tetragonal Eu₂Hf₄MnAl₈ [I4/mmm]; ML-GGA-PBEsol; formation energy -0.35 eV/atom
Zr₂Cu/GaAs (110); ML-r2SCAN with HSE06 band edges (remark: this method failed a lab check); φBn 0.50 eV
tetragonal Gd₂Sc₂CN [I4/mcm]; ML-r2SCAN, quasi-harmonic to first order; mean linear thermal expansion coefficient at 300 K from r2SCAN 7.8 10⁻⁶/K
cubic Cs₂LiAlF₆ [Fm3̄m]; ML-r²SCAN; isotropic average of the lattice thermal conductivity tensor at 300 K without isotopic disorder (phonon Boltzmann equation, r2SCAN meta-GGA) 1.67 W/m-K
YSn₃/InAlAs₂ (001); ML-r²SCAN; interfacial energy -0.05 J m⁻²
monoclinic TlCoIrCl₆ [C2]; ML-r2SCAN+U+rVV10; effective mass (holes) 2.90 m₀
Ba2PaSnAs8Se2 [P-1]; ML-r2SCAN+rVV10; bulk modulus 40.7 GPa
FeB₄/Ge (100); ML-r2SCAN with HSE06 band edges (remark: this method failed a lab check); φBn 0.58 eV
trigonal IrVS₂ [P3̄m1]; ML-r2SCAN+rVV10; estimated Eg 0.00 eV
amorphous Ge64W27P9 oxide; ML-r2SCAN+rVV10 (remark: a learned potential made the glass); material density 4.16 g cm⁻³
monoclinic Sr₃Te₂O₉ [C2/c], Sr diffusion via vacancies, ion charge: 2, path: the easiest; ML-r2SCAN on a learned potential's paths; activation energy for migration 1.40 eV
rhombohedral Ca₂Th₂Al₄ZnPt [R3̄m], (101̄7) face; ML-r2SCAN+rVV10; workfunction 3.30 eV